Surrogate-model predictions

Crystal  Method  Remark  W_sep [J/m^2]
orthorhombic CaAg(001) grown on hexagonal Cd(0001)  ML-r2SCAN+rVV10  -  1.45
cubic ScPt(110) grown on tetragonal PdHg(101)  ML-r2SCAN+rVV10  -  2.36
Fm-3m VH2(111) on Pnma NiGe(011)  ML-r2SCAN+rVV10  -  1.47
monoclinic CoGe(001) grown on hexagonal Mg(0001)  ML-r2SCAN+rVV10  -  2.28
tetragonal PdHg(101) grown on C40 NbGe2(10-10)  ML-r2SCAN+rVV10  -  2.26
R-3m KNdTe2(10-14) on P-4m2 Si3Ge(112) [diamond structure (110)]  ML-r2SCAN+rVV10  -  0.75
antifluorite Rh2P(111) grown on orthorhombic VB(010)  ML-r2SCAN+rVV10  -  4.01
tetragonal AgInS2(110) grown on InSe(0001) (P63/mmc)  ML-r2SCAN+rVV10  -  0.22
hexagonal TaB2(10-11) grown on hexagonal InN(11-20)  ML-r2SCAN+rVV10  this method failed a lab check: work of separation  1.78
P6/mmm NbAu2(10-10) on Im-3m Na(100)  ML-r2SCAN+rVV10  -  1.78
D0a TaNi3(010) grown on orthorhombic Zn2SnO4(001) [spinel (100)]  ML-r2SCAN+rVV10  this method failed a lab check: work of separation  3.2
hexagonal Ta2GaC(0001) grown on cubic Rb2SnCl6(111)  ML-r2SCAN+rVV10  this method failed a lab check: work of separation  1.74
cubic Co2MnGa(111) grown on trigonal La2O3(0001)  ML-r2SCAN+rVV10  this method failed a lab check: work of separation  2.1
tetragonal PrOI(001) grown on tetragonal CaHCl(001)  ML-r2SCAN+rVV10  -  0.16
cubic CdSe(110) grown on cubic HfO2(110)  ML-r2SCAN+rVV10  -  0.75
cubic Pd16S7(110) grown on orthorhombic Rb2ZnCl4(010)  ML-r2SCAN+rVV10  this method failed a lab check: work of separation  0.61